Estimates, from a fitted model

Columns: ML-estimated highest optical phonon frequency [cm⁻¹]; ML-estimated modulus of elasticity [GPa]; ML-estimated thermal conductivity κ [W/(m K)]; ML-estimated bulk modulus [GPa]; ML-estimated Debye temperature [K]
La2EuCoO6 is 645 158 3.15 148 376
CrSn2O5 is 796 176 5.5 137 455
tetragonal RbAgN2 (P4/mmm) is 1558 31.1 1.70 22.6 188
SmAsS3 is 368 62 0.92 51 259
Y0.8Gd0.2ZnO3 is 654 157 3.48 153 458
RbSrHBr2 is 710 29.2 0.98 21.9 178
Li3SbSe3 is 343 34.3 0.92 24.9 217
MoOSe is 600 112 20.6 68 317
BaMn0.92Nb0.08O3 is 667 140 2.11 112 403
La2Hf2S2O5 is 629 165 3.64 125 365
Ca4SiO6 is 914 143 2.92 106 557
La4Cu3Mo3O18 is 885 112 2.34 96 372
B4Fe3O12Pr is 1298 153 5.5 170 537
In9Br11 is 157 20.6 0.494 15.9 136
PrAl3(BO3)4 is 1382 210 6.1 181 687
Sm3P3PbO13 is 1062 130 1.77 117 414